# ML estimates for known or invented materials (not first-principles results)

With an ML model of the study of a defect (r²SCAN, against HSE06's band edges), we obtain for platinum incorporated on the titanium sublattice in n = 3 Ruddlesden–Popper Sr4Ti3O10 (remark: further charges may be stable) a ΔEf of the defect at midgap under optimal growth conditions for its formation of 0.2 eV.
With ML-r²SCAN with HSE06 band edges, we obtain for phosphorus incorporated on the nitrogen sublattice in triclinic Sr2CrN3 (space group No. 2) (in the growth that favours it most) (remark: further charges may be stable) a formation energy for EF in the middle of the band gap of 1.5 eV.
With an ML model of the study of a defect (r²SCAN, against HSE06's band edges), we obtain for zinc in an interstitial position in tetragonal Cu2BeSnSe4 (space group No. 82) (remark: further charges may be stable) a ΔEf of the defect at midgap under optimal growth conditions for its formation of 2.5 eV.
Calculations on hydrogen in an interstitial position in tetragonal DyNbO4 with an ML model of the study of a defect (r²SCAN, against HSE06's band edges) (remark: further charges may be stable) yield a ΔEf of the defect at midgap under optimal growth conditions for its formation of 1.0 eV.
Calculations on hydrogen in an interstitial position in orthorhombic Ca2TiO4 (space group No. 62) (in the growth that favours it most) with ML-r²SCAN with HSE06 band edges (remark: further charges may be stable) yield a formation energy for EF in the middle of the band gap of 0.9 eV.
Calculations on an oxygen vacancy in orthorhombic RbBaNbO4 (space group No. 62) (in the growth that favours it most) with ML-r²SCAN with HSE06 band edges (remark: further charges may be stable) yield a formation energy for EF in the middle of the band gap of 0.2 eV.
Calculations on Fe on Sn's site in HfSn2O6 (space group C2/c) with an ML model of the study of a defect (r²SCAN, against HSE06's band edges, with one trapped carrier's self-interaction removed) (remark: further charges may be stable) yield a ΔEf of the defect at midgap under optimal growth conditions for its formation of 1.1 eV.
Calculations on nitrogen incorporated on the oxygen sublattice in monoclinic HfSnSi2O7 (space group No. 5) (in the growth that favours it most) with ML-r²SCAN with HSE06 band edges (remark: further charges may be stable) yield a formation energy for EF in the middle of the band gap of 1.2 eV.
With ML-r²SCAN with HSE06 band edges, we obtain for arsenic incorporated on the selenium sublattice in cubic Zn4Se3S (space group No. 215) (in the growth that favours it most) (remark: further charges may be stable) a formation energy for EF in the middle of the band gap of 0.6 eV.
Calculations on tin in an interstitial position in trigonal SiO2 (space group No. 154) (in the growth that favours it most) with ML-r²SCAN with HSE06 band edges (remark: further charges may be stable) yield a formation energy for EF in the middle of the band gap of 4.1 eV.
Calculations on a gadolinium vacancy in δ-Gd2Si2O7 (space group No. 62) (in the growth that favours it most) with ML-r²SCAN with HSE06 band edges (remark: further charges may be stable) yield a formation energy for EF in the middle of the band gap of 1.8 eV.
Calculations on bromine incorporated on the sulfur sublattice in tetragonal Zn4BeS5 (space group No. 119) (in the growth that favours it most) with ML-r²SCAN with HSE06 band edges (remark: further charges may be stable) yield a formation energy for EF in the middle of the band gap of 0.6 eV.